Estimates, from a fitted model

ML-estimated phononic thermal conductivity [W/m·K]
Tb0.0182Ce0.8918Fe4Sb11.97, 1.5
Ce0.91Fe3.8Sb11.97Ru0.2, 1.5
CsLaZnSe3, 0.9
Li2In2As3, 2.8
YbCd2Bi2, 1.6
Ba3Sn1.5Bi1.5Se8, 0.59
Li2Cr2Ag2Te5, 0.66
Tm6NbAl5Co2, 4.0
Zr3Al3V3Si6Cu10, 5.6
Zn5.03Pt8.97P7, 3.2
Rb0.33Ag0.67GaTe2, 0.72
CaAl2P2, 11
Ba5GaCd4As7, 0.9
Hf(AuIn)2, 2.1
rhombohedral YMo6S8 (space group R-3), 3.8
NbRu2N, 9